Q: What is the ML-estimated highest phonon frequency of Y2Al0.1Fe16.9N3.1?
A: 520 cm-1.
Q: What is the ML-estimated characteristic Debye temperature of ordered EuMg3Si0.5Ge1.5?
A: 400 K.
Q: What is the ML-estimated characteristic Debye temperature of Zr2Ni0.51Fe0.49?
A: 243 K.
Q: What is the ML-estimated electronic permittivity of Mg0.1Cu0.9NiF4?
A: 2.28.
Q: What is the ML-estimated bulk modulus of Sr2Mg(SO3)3?
A: 57 GPa.
Q: What is the ML-estimated characteristic Debye temperature of MgCuAg2?
A: 216 K.
Q: What is the ML-estimated linear thermal expansion coefficient of CaRuS3?
A: 15.5 10⁻⁶ K⁻¹.
Q: What is the ML-estimated band gap energy of TmP0.01I0.99O?
A: 4.19 electron volts.